BAs (110) contacted by WIr by ML-r²SCAN => specific interfacial energy 1.7 J m-2
TiIr3 on c-BN(001) by ML-r²SCAN => specific interfacial energy 3.8 J m-2
6H-SiC (0001) contacted by MgIr2 by ML-r²SCAN => specific interfacial energy 1.0 J m-2
ReB2 on β-Ga2O3(001) by ML-r²SCAN => specific interfacial energy 2.4 J m-2